SmB3O6 [R-3m], (0001) surface by ML-RPBE -> RPBE adsorption energy of CO 0.1 eV
ZrAl4B4 [I4/m, no. 87], (001) surface by ML-r²SCAN -> adsorption energy E_ads of F at the r2SCAN level -2.0 eV
Fe6C [P-3m1, no. 164], (11-20) surface by ML-RPBE -> RPBE-calculated nitrogen adsorption energy ΔE_N* -1.0 eV
Ga4PbO7 [C2/c, no. 15], (100) surface by ML-RPBE -> RPBE-calculated nitrogen adsorption energy ΔE_N* 2.4 eV
NbMgB4 [Immm, no. 71], (123) surface by ML-RPBE -> RPBE-calculated hydrogen adsorption energy ΔE_H* -0.8 eV
TlTi3N [Cmcm, no. 63], (101) surface by ML-r²SCAN -> DFT-r2SCAN OOH adsorption energy 1.5 eV
Gd2CoGe2 [C2/m], (11-1) surface by ML-RPBE -> RPBE-calculated sulfur adsorption energy ΔE_S* -2.4 eV
CuTiMg14 [P-6m2, no. 187], (20-21) surface by ML-RPBE -> RPBE-calculated hydrogen adsorption energy ΔE_H* -0.3 eV
BiTaTi2 [P4/mmm, no. 123], (001) surface by ML-r²SCAN -> adsorption energy E_ads of F at the r2SCAN level -2.4 eV
Pt3Sr2 [Cmce, no. 64], (010) surface by ML-BEEF-vdW, on RPBE's structures -> BEEF-vdW hydrogen adsorption energy E_ads -0.5 eV
Ba4GaSi3 [Pmm2], (010) surface by ML-RPBE -> RPBE-calculated nitrogen adsorption energy ΔE_N* -0.5 eV
CdRhZr4 [P4/mmm, no. 123], (100) surface by ML-r²SCAN -> adsorption energy E_ads of F at the r2SCAN level -2.9 eV